compound & space group & method & estimated E$_{gap}$ [eV] \\
\hline
Ga$_{2}$SnTe & P$\bar{4}$m2 & ML-HSE06 & 0.40 \\
CuZn$_{2}$AlSe$_{4}$ & I$\bar{4}$ & an ML model of an optimally tuned hybrid with spin-orbit coupling & 2.51 \\